According to ML-r2SCAN meta-GGA, non-crystalline Fe0.36Mo0.31Si0.23P0.1 (remark: a learned potential made the glass; the modulus is about 15% above a fully relaxed glass's) has an elastic modulus of 177 GPa.
According to ML-r2SCAN+rVV10, Se0.38Si0.37S0.16Al0.09 glass (remark: a learned potential made the glass) has an elastic modulus of 29.9 GPa.